Surrogate-model predictions

Q: What does ML-predicted r2SCAN+rVV10 give for Pm-3m ZrRu(110) on Pm-3m Ni3Si(100)?
A: The ideal work of separation (W_sep) is 4.66 J/m².

Q: What does ML-predicted r2SCAN+rVV10 give for I-42d ZnSnP2(110) on R-3m SrCN2(01-12)?
A: The ideal work of separation (W_sep) is 0.96 J/m².

Task: estimate the ML-predicted r2SCAN+rVV10 result for an orthorhombic AuSn4(001)/tetragonal In(101) junction.
Answer: ideal work of separation (W_sep) 0.97 J/m²

Q: What does ML-predicted r2SCAN+rVV10 give for P-6m2 MoC(10-10) on P63/m Nb3S4(10-10)?
A: The ideal work of separation (W_sep) is 2.21 J/m².

Q: What does ML-predicted r2SCAN+rVV10 give for R-3m PtTe(0001) on Fm-3m SrO(100) (remark: this method failed a lab check: work of separation)?
A: The ideal work of separation (W_sep) is 0.56 J/m².

Task: estimate the ML-predicted r2SCAN+rVV10 result for a rhombohedral InBO3(10-14)/tetragonal PtS(112) junction.
Answer: ideal work of separation (W_sep) 1.63 J/m²

Q: What does ML-predicted r2SCAN+rVV10 give for Pm-3m K3OI(110) on Ibam Ba2ZnSb2(010)?
A: The ideal work of separation (W_sep) is 0.39 J/m².

Q: What does ML-predicted r2SCAN+rVV10 give for an orthorhombic RbO(011)/cubic YNiSb(110) junction?
A: The ideal work of separation (W_sep) is 0.69 J/m².